ML-r2SCAN+rVV10 gives melt-quenched amorphous Te<sub>0.49</sub>Ba<sub>0.45</sub>W<sub>0.06</sub>O<sub>1.61</sub> (remark: a learned potential made the glass) a dens. of 5.37 g cm⁻³.
ML-r²SCAN gives tungsten diboride [#166] an intrinsic resistivity at 300 K of 9.6 μΩ-cm.
ML-r2SCAN+U+rVV10 predicts that MnVAsO6 [P-31c] has a bulk modulus of 140 GPa.
ML-r²SCAN gives a dilute Fe dopant in face-centered cubic rhodium metal an E<sub>sol</sub> relative to the pure solute element of -0.39 eV.
ML-r²SCAN predicts that GeFe2Ti2Sb8 [C2/m] (remark: without LO-TO splitting) has a highest-frequency Γ mode without LO–TO splitting of 276 cm⁻¹.
ML-r2SCAN+U gives gallium fluoride [#182] a bulk modulus of 85 GPa.
ML-r2SCANh gives Cs<sub>2</sub>BeSiS<sub>4</sub> [#9] (remark: without LO-TO splitting) a highest-frequency Γ mode without LO–TO splitting of 639 cm⁻¹.
ML-r²SCAN predicts that the RuGa/α-Ga<sub>2</sub>O<sub>3</sub>(0001) interface has a γ<sub>int</sub> of 1.43 J m-2.
ML-r²SCAN gives Bi and Ti on each other's sites in Bi12TiO20 [I23] (charge: 0) an antisite pair formation energy (nearby sites) of 1.45 eV.
ML-r2SCANh predicts that SrZrN2 [R-3m] has an ε<sub>∞</sub> of 8.0.
ML-r2SCAN+rVV10 predicts that RbNaMnS<sub>3</sub> [#2] has a formation enthalpy of -1.07 eV atom⁻¹.
ML-HSE06 + spin-orbit coupling gives the junction between Al<sub>0.1875</sub>In<sub>0.8125</sub>As and AlSb, coherently strained to (001)-oriented InP (remark: this method failed a lab check) a conduction band discontinuity ΔE<sub>c</sub> (positive if higher in AlSb) of 0.79 eV.
ML-HSE06 + spin-orbit coupling gives the junction between Ga<sub>0.5</sub>In<sub>0.5</sub>As and GaAs, coherently strained to (110)-oriented InP (remark: this method failed a lab check) a conduction band discontinuity ΔE<sub>c</sub> (positive if higher in GaAs) of 0.02 eV.
ML-r2SCAN+rVV10 predicts that melt-quenched amorphous Si<sub>0.09</sub>P<sub>0.4</sub>N<sub>0.32</sub>H<sub>0.19</sub> (ρ = 1.729 g/cm³) (remark: a learned potential made the glass) has a formation energy of -0.36 eV atom⁻¹.
ML-r²SCAN predicts that Mn3Ni12Cu [P4/mmm] has a G-modulus of 96 GPa.
ML-r2SCAN with hybrid band edges gives amorphous Hf0.7Er0.3O1.59N0.18 on monolayer MoS2 (remark: a learned potential made the glass; this method failed a lab check; 4f levels left out) an electron injection barrier of 2.69 eV.
ML-r2SCAN+rVV10 gives the Y<sub>2</sub>Si<sub>2</sub>O<sub>7</sub>(111)–TiN(001) interface (remark: this method failed a lab check) a W<sub>sep</sub> of 1.04 J m-2.
ML-r²SCAN gives Zn3CoO4 [P3m1] (remark: without LO-TO splitting) a highest-frequency Γ mode without LO–TO splitting of 579 cm⁻¹.
ML-r²SCAN predicts that melt-quenched amorphous SiAlBO<sub>x</sub>N<sub>y</sub> (Si:Al:B = 47:29:24, O:N = 43:57) (remark: a learned potential made the glass) has an ε(0) of 7.22.
ML-r²SCAN predicts that the (1 1 0) facet of La<sub>3</sub>BiO<sub>4</sub>Cl<sub>4</sub> [#38] (from the bulk band edges) has an ionization energy of 6.76 eV.
ML-r2SCAN+rVV10 with HSE06 band edges predicts that the Sr-terminated SrHfO<sub>3</sub>(010)–Bi(0001) interface has an n-type barrier height of 3.57 eV.
ML-r2SCAN+rVV10 predicts that the (1 0 1) facet of HfRhCu<sub>2</sub> [#139] has a γ<sub>surf</sub> of 2.53 J m-2.
ML-r2SCAN+rVV10 predicts that F-43m CuCl(110) on Pn-3m SiC2N4(110) (remark: this method failed a lab check) has a W<sub>sep</sub> of 0.33 J m-2.
ML-r2SCAN with HSE06's shift predicts that melt-quenched amorphous SiAlO<sub>x</sub>N<sub>y</sub> (Si:Al = 79:21, O:N = 54:46) (remark: a learned potential made the glass; this method failed a lab check) has a predicted Tauc optical gap of 5.28 eV.